Estimates, from a fitted model

# ML-estimated highest optical phonon frequency [cm⁻¹]
ReGe | 278
SnPdF$_{4}$ | 566
Mg$_{2.92}$Ge$_{0.87}$Si$_{0.15}$Te$_{2}$ | 324
CuYb$_{2}$O$_{4}$ | 616
Rb$_{0.96}$In$_{1.4}$Hf$_{0.6}$O$_{4}$ | 690
MnSe$_{3}$V | 288
Li$_{2.85}$Mn$_{3}$Ni$_{0.15}$O$_{8}$ | 702
Fe$_{2.92}$Ge$_{1.02}$Te$_{1.88}$Se$_{0.12}$ (P6$_{3}$/mmc) | 295
Ni$_{2}$Cs$_{3}$I$_{9}$ | 214
PdKNiN$_{2}$ | 794
SeB$_{6}$Co | 988
VNO$_{5}$ | 1640
Cs$_{0.5}$Na$_{0.5}$CuC$_{2}$ (P4$_{2}$/mmc) | 2022
MnSb$_{2}$MoO$_{7}$ | 855
Sn5Se3S11 | 394
SrCl$_{2}$Se$_{2}$O$_{6}$ | 876
Hf$_{0.2}$Zr$_{0.8}$GeO$_{4}$ | 815
PH$_{2}$AuO$_{5}$ | 2490
CaIr$_{0.44}$Pt$_{0.56}$O$_{3}$ | 675
W$_{3}$Ba$_{2}$O$_{8}$ | 729
TiGeO$_{4}$ | 859
BaMgSi$_{2}$O$_{6}$ | 1107
Zn$_{0.3}$Fe$_{2.7}$O$_{4}$ (Fd$\bar{3}$m) | 672
GaHF$_{2}$ (C2/c) | 1976